Learned estimates of DFT results for possibly hypothetical materials (not first-principles results)

* Ge2 Si1 Te1 Th2 (space group Cmm2), neutral vacancy on the tellurium sublattice, Te-rich limit: ML-r2SCAN+D4 formation energy 3.40 eV
* orthorhombic Ca2Si(100) covered by tetragonal PdHg(110), coincidence cell 2: ML-r2SCAN+rVV10 (remark: this method failed a lab check) W_sep 1.76 J/m^2
* Dy2 Mo8 O45 Sr18 (space group Cmcm): ML-DFT-r2SCAN G 56 GPa
* I-42m Cu2ZnGeSe4(001) on F-43m LiAlGe(110): ML-r2SCAN+rVV10 (remark: this method failed a lab check) W_sep 0.86 J/m^2